Cl impurity in Pd at T = 400 K by ML-r2SCAN meta-GGA -> grain boundary segregation free energy -0.9 eV
amorphous Y52Si36Sr12 oxide by ML-r2SCAN meta-GGA (remark: a learned potential made the glass) -> ΔE<sub>form</sub> -3.5 eV/atom
C<sub>6</sub>O<sub>10</sub>B<sub>10</sub>F<sub>2</sub> (P2<sub>1</sub>/c, monoclinic), one fluorine and one oxygen atom with their lattice sites swapped, charge: 0 by ML-r2SCAN+rVV10 -> energy cost of swapping two nearby atoms 1.8 eV
BeAl<sub>2</sub>S<sub>4</sub> (I-42m, tetragonal), antisite aluminum on the beryllium sublattice by ML-r2SCAN with HSE06 band edges (remark: further charges may be stable) -> trap level E<sub>t</sub> − E<sub>v</sub> (+1/0) 3.8 eV